Surrogate-model predictions

surrogate hybrid DFT (HSE06) gives a nearest-neighbor H_i–Li_Si pair in low quartz (SiO2) a complex binding energy (energy released on pairing) for (Li_Si–H_i)⁺ from Li_Si⁰ + H_i⁺ of 2.18 eV.

ML-estimated hybrid DFT (HSE06) gives Li on Ga's site next to interstitial Ni in beta-Ga2O3 in C2/m a complex binding energy (energy released on pairing) for (Li_Ga–Ni_i)⁻ from Li_Ga²⁻ + Ni_i⁺ of 1.72 eV.

estimated hybrid DFT (HSE06) predicts that a nearest-neighbor Na_i–C_i pair in alpha-Al2O3 has a complex binding energy (energy released on pairing) for (C_i–Na_i)⁻ from C_i²⁻ + Na_i⁺ of 1.71 eV.

estimated hybrid DFT (HSE06) predicts that a nearest-neighbor N_i–C_i pair in cubic Y2O3 in #206 has a complex binding energy (energy released on pairing) for (C_i–N_i)³⁻ from C_i²⁻ + N_i⁻ of 0.52 eV.

ML-hybrid DFT (HSE06) predicts that a nearest-neighbor S_N–Ga_B pair in BN in #216 has a complex binding energy (energy released on pairing) for neutral pair from neutral constituents of 1.01 eV.

estimated hybrid DFT (HSE06) gives a nearest-neighbor N_i–Sc_Ga pair in wurtzite GaN a complex binding energy (energy released on pairing) for (Sc_Ga–N_i)⁺ from Sc_Ga⁰ + N_i⁺ of 0.21 eV.

ML-hybrid DFT (HSE06) predicts that a nearest-neighbor Fe_Mg–B_Mg pair in periclase (MgO) has a complex binding energy (energy released on pairing) for neutral pair from neutral constituents of 1.05 eV.

ML-predicted hybrid DFT (HSE06) predicts that a nearest-neighbor In_i–Zr_In pair in cubic In2O3 has a complex binding energy (energy released on pairing) for (Zr_In–In_i)²⁺ from Zr_In⁺ + In_i⁺ of -0.18 eV.

ML-estimated hybrid DFT (HSE06) predicts that a nearest-neighbor Cr_i–C_O pair in HfO2 in #29 has a complex binding energy (energy released on pairing) for (C_O–Cr_i)⁰ from C_O⁻ + Cr_i⁺ of 2.25 eV.

ML-predicted hybrid DFT (HSE06) predicts that a nearest-neighbor Mo_W–C_S pair in tungstenite (WS2) in #194 has a complex binding energy (energy released on pairing) for (C_S–Mo_W)⁻ from C_S⁻ + Mo_W⁰ of -0.07 eV.

estimated hybrid DFT (HSE06) predicts that a nearest-neighbor O_i–In_Zr pair in HfZrO4 in #7 (an ordered alloy) has a complex binding energy (energy released on pairing) for (In_Zr–O_i)⁻ from In_Zr⁻ + O_i⁰ of 0.17 eV.

estimated hybrid DFT (HSE06) predicts that a nearest-neighbor Fe_i–Co_i pair in zinc blende SiGe (an ordered alloy) has a complex binding energy (energy released on pairing) for neutral pair from neutral constituents of 0.34 eV.

estimated hybrid DFT (HSE06) gives a nearest-neighbor Cl_i–Re_Be pair in wurtzite BeO a complex binding energy (energy released on pairing) for (Re_Be–Cl_i)⁴⁺ from Re_Be³⁺ + Cl_i⁺ of -2.15 eV.

estimated hybrid DFT (HSE06) predicts that a nearest-neighbor Si_Ca–I_F pair in CaF2 in #225 has a complex binding energy (energy released on pairing) for (I_F–Si_Ca)²⁻ from I_F⁰ + Si_Ca²⁻ of 2 eV.

ML-predicted hybrid DFT (HSE06) gives a nearest-neighbor Na_i–V_Se pair in zinc blende ZnSe a complex binding energy (energy released on pairing) for (V_Se–Na_i)⁻ from V_Se²⁻ + Na_i⁺ of 1.31 eV.

ML-hybrid DFT (HSE06) gives a nearest-neighbor Te_O–Sc_Ge pair in rutile GeO2 in #136 a complex binding energy (energy released on pairing) for neutral pair from neutral constituents of 1.65 eV.

estimated hybrid DFT (HSE06) gives Ga on Zn's site next to Ni on Zn's site in wurtzite ZnO in P63mc a complex binding energy (energy released on pairing) for Fermi level in the middle of the gap of -0.06 eV.

surrogate hybrid DFT (HSE06) gives a nearest-neighbor W_Ti–N_O pair in anatase (TiO2) a complex binding energy (energy released on pairing) for (N_O–W_Ti)⁸⁺ from N_O⁶⁺ + W_Ti²⁺ of -1.26 eV.

ML-predicted hybrid DFT (HSE06) predicts that a nearest-neighbor Na_i–Se_P pair in zinc blende GaP has a complex binding energy (energy released on pairing) for Fermi level in the middle of the gap of -0.42 eV.

estimated hybrid DFT (HSE06) gives P on Si's site next to S on Si's site in 4H-SiC in P63mc a complex binding energy (energy released on pairing) for Fermi level at the conduction band minimum of 0.56 eV.

ML-estimated hybrid DFT (HSE06) predicts that Sb on Ge's site next to interstitial Fe in diamond-cubic Ge in Fd-3m has a complex binding energy (energy released on pairing) for (Sb_Ge–Fe_i)⁺ from Sb_Ge⁺ + Fe_i⁰ of 0.02 eV.

ML-estimated hybrid DFT (HSE06) gives a nearest-neighbor Ga_As–Cl_As pair in zinc blende GaAs a complex binding energy (energy released on pairing) for Fermi level at the conduction band minimum of 0.54 eV.

surrogate hybrid DFT (HSE06) gives a pair made of silicon substituting for oxygen and sodium substituting for scandium in cubic Sc<sub>2</sub>O<sub>3</sub> a complex binding energy (energy released on pairing) for (Na_Sc–Si_O)²⁺ from Na_Sc²⁻ + Si_O⁴⁺ of 3.3 eV.

ML-estimated hybrid DFT (HSE06) predicts that a nearest-neighbor Se_S–Be_Mo pair in molybdenite (MoS2) in #194 has a complex binding energy (energy released on pairing) for (Be_Mo–Se_S)²⁻ from Be_Mo²⁻ + Se_S⁰ of 0.11 eV.

ML-estimated hybrid DFT (HSE06) predicts that a nearest-neighbor Cu_i–Be_Sn pair in α-SnO in #129 has a complex binding energy (energy released on pairing) for (Be_Sn–Cu_i)⁻ from Be_Sn²⁻ + Cu_i⁺ of 1.11 eV.

estimated hybrid DFT (HSE06) gives a nearest-neighbor Ge_In–As_P pair in zinc blende InP in #216 a complex binding energy (energy released on pairing) for neutral pair from neutral constituents of 0.09 eV.

ML-hybrid DFT (HSE06) gives a nearest-neighbor Sn_Ga–P_In pair in InGaZnO4 in #10 (an ordered alloy) a complex binding energy (energy released on pairing) for neutral pair from neutral constituents of 0.24 eV.

ML-predicted hybrid DFT (HSE06) gives interstitial Cr next to interstitial Na in diamond cubic Si in Fd-3m a complex binding energy (energy released on pairing) for (Cr_i–Na_i)⁺ from Cr_i⁰ + Na_i⁺ of 0.3 eV.